Compound & Symmetry & Method & ab-plane effective electron mass [m₀] \\
\hline
Ca3Si2Se3S3 & R3m & ML-r2SCAN+rVV10 & 0.8 \\
SrCN2 & R-3m & ML-DFT (r2SCAN) & 0.6 \\
rhombohedral ordered As$_{2}$Te$_{1.5}$S$_{1.5}$ & R3m & ML-r2SCAN+rVV10 & 0.18 \\
hexagonal ordered LiBaSb$_{0.5}$As$_{0.5}$ & P$\bar{6}$m2 & ML-r2SCAN+rVV10 & 0.4 \\
tetragonal SnCa$_{4}$As$_{4}$ & P4$_{2}$/nmc & ML-r2SCAN+rVV10 & 0.4 \\
Sr2B9H21 & R3m & ML-r2SCAN+rVV10 & 1.5 \\
rhombohedral VAgF$_{6}$ & R$\bar{3}$ & ML-DFT (r2SCAN) & 11 \\
tetragonal IrBa$_{2}$O$_{4}$ & P4/mmm & ML-r2SCAN+rVV10 & 9 \\